Machine-learning estimates, not calculations

* η′-Cu₆Sn₅(001)/cubic Ca(110) junction: ML-r²SCAN+rVV10 work of separation W_sep 2.05 J/m^2
* WSi-terminated W₅Si₃(110) (W5Si3 structure)/Ir(111) interface: ML-r²SCAN+rVV10 (remark: this method has passed no lab check, and failed one on pairs that react) work of separation W_sep 5.12 J/m^2
* cubic AuZn(111)/trigonal Sb₂Te(0001) junction: ML-r²SCAN+rVV10 work of separation W_sep 1.03 J/m^2
* fcc Pb(110)/monoclinic BeP₂(110) junction: ML-r²SCAN+rVV10 (remark: this method failed a lab check: work of separation) work of separation W_sep 0.68 J/m^2
* hexagonal MoS₂(0001)/hexagonal CuScO₂(101̄0) junction: ML-r²SCAN+rVV10 work of separation W_sep 0.41 J/m^2
* cubic FeRh(110)/tetragonal Ni₃P(110) junction: ML-r²SCAN+rVV10 work of separation W_sep 3.46 J/m^2
* tetragonal FePt(001)/cubic CoAl(110) junction: ML-r²SCAN+rVV10 work of separation W_sep 4.55 J/m^2
* ferroelectric orthorhombic HfO₂(210)/ferroelectric orthorhombic ZrO₂(210) junction: ML-r²SCAN+rVV10 work of separation W_sep 2.26 J/m^2
* tetragonal Ni₂B(101)/rhombohedral Ni₃Se₂(112̄0) junction: ML-r²SCAN+rVV10 work of separation W_sep 3.62 J/m^2
* cubic ScAl₃(100)/cubic Cu₃Au(100) junction: ML-r²SCAN+rVV10 work of separation W_sep 3.39 J/m^2
* LiAlO₂(100) (γ-LiAlO2 structure)/Ag(001) interface: ML-r²SCAN+rVV10 (remark: this method failed a lab check: a work of adhesion's change between two substrates) work of separation W_sep 0.5 J/m^2
* tetragonal Mo₅Si₃(100)/cubic Ir(110) junction: ML-r²SCAN+rVV10 work of separation W_sep 5.43 J/m^2
* cubic SrTl(110)/cubic TiRu(100) junction: ML-r²SCAN+rVV10 work of separation W_sep 2.54 J/m^2
* CaCu5-type ThIr₅(0001)/orthorhombic ZrGe₂(010) junction: ML-r²SCAN+rVV10 work of separation W_sep 4.61 J/m^2
* orthorhombic PbZrO₃(011)/tetragonal Bi₂O₂Te(112) junction: ML-r²SCAN+rVV10 work of separation W_sep 0.69 J/m^2
* hexagonal MoC(101̄1)/tetragonal TiGa₃(001) junction: ML-r²SCAN+rVV10 work of separation W_sep 4.14 J/m^2